Estimated by a model fitted to DFT

HfZrO4 in Pc, Li on Zr's site next to interstitial H, an ordered alloy; ML-HSE06 (remark: shallow levels aren't counted); E(-2/-4) − E_VBM: 4.68 eV
MgO in Fm-3m, 1NN complex of the Ti_Mg substitutional defect with a single Co interstitial; surrogate HSE06; complex binding energy, Ti_Mg(0) + Co_i(-1) → Ti_Mg–Co_i(-1): 0.68 eV
4H-SiC in P6_3mc, vanadium interstitial defect paired with a lithium interstitial defect; ML-predicted HSE06 (remark: shallow levels aren't counted); (+1/0) CTL above the VBM: 2.33 eV
TaC in Fm-3m, Re migration by the vacancy mechanism, rock-salt, on Ta's site, paired with a vacancy of Ta; estimated r2SCAN; long-range migration barrier: 4.97 eV
bulk 2H-WSe2, interstitially diffusing F in charge state +1; ML-predicted r2SCAN; migration energy: 1.32 eV
HfO2 in Pca21, vacancy of O next to interstitial Na; surrogate HSE06 (remark: shallow levels aren't counted); ε(+3/+1) referenced to the valence band edge: 3.5 eV
α-Al2O3, Zn_Al-Co_i pair; ML-predicted HSE06; binding energy evaluated at mid-gap: 0.72 eV
anatase TiO2 in I41/amd, I on O's site next to interstitial Cu; estimated HSE06 (remark: shallow levels aren't counted); (+7/+5) level measured from the valence band maximum: 0.53 eV
molybdenite (MoS2) in P63/mmc, Ca on Mo's site next to interstitial Co; surrogate HSE06 (remark: shallow levels aren't counted); (0/-1) level measured from the valence band maximum: 0.24 eV
zircon (ZrSiO4), Si vacancy next to a Li atom at an interstitial site; estimated HSE06 (remark: shallow levels aren't counted); (0/-3) level measured from the valence band maximum: 2.4 eV
rutile GeO2, Be on Ge's site next to Fe on Ge's site; surrogate HSE06; binding energy with pair and constituents neutral: 1.11 eV
cuprite Cu2O, +6 state of the interstitial W atom; ML-predicted HSE06; migration barrier: 1.58 eV
InGaZnO4 in P2/m, extra O atom between lattice sites in the first coordination shell of Y on the Zn sublattice, an ordered alloy; ML-predicted HSE06; E_B (neutral): 0.64 eV
wurtzite GaN in P63mc, nearest-neighbour pair of a vacancy left by a missing N atom and interstitial Be; ML-estimated HSE06; equilibrium binding energy at mid-gap: -0.4 eV
bulk 2H-WS2, chlorine in place of one sulfur atom paired with a Cu_i interstitial; estimated HSE06 (remark: shallow levels aren't counted); thermodynamic +2/+1 level above the valence band: 0.6 eV
zinc-blende CdTe in F-43m, vacancy left by a missing Cd atom with one Ni atom in an interstitial position as its nearest neighbour; estimated HSE06 (remark: shallow levels aren't counted); transition level below conduction band (+2/0): 1.4 eV
In2O3 in Ia-3, As migration by the vacancy mechanism, bixbyite, on O's site, paired with a vacancy of O, charge +1; ML-estimated r2SCAN; rate-limiting migration barrier: 2.21 eV
cubic ZnSe, La_Zn-O_i complex; ML-estimated HSE06; binding energy (positive if they attract) (La_Zn(+1) + O_i(0) → La_Zn–O_i(+1)): 0.31 eV
α-quartz SiO2, complex of Zr at a site normally held by Si and Br occupying one O site at nearest-neighbour separation; estimated HSE06; binding energy in the neutral charge state: 0.83 eV
C in Fd-3m, Mg occupying one C site immediately neighbouring a single Te atom replacing C; ML-estimated HSE06; binding energy for Mg_C(0) + Te_C(+2) → Mg_C–Te_C(+2): 4.25 eV
diamond cubic Si, Ag substituting for Si paired with C at a site normally held by Si at nearest-neighbour distance; surrogate HSE06; neutral-state association energy: 0.77 eV
monoclinic ZrO2, 1NN complex of C occupying one Zr site with an interstitial F atom; ML-predicted HSE06; binding energy, neutral complex from neutral partners: 1.1 eV
beta-Ga2O3 in C2/m, Hf on Ga's site next to interstitial C; ML-estimated HSE06; association energy for Hf_Ga(+1) + C_i(0) → Hf_Ga–C_i(+1): 0.21 eV
β-Si3N4, nearest-neighbor pair of a tin atom occupying a silicon site and germanium in place of one silicon atom; ML-HSE06; E_B (neutral): -0.09 eV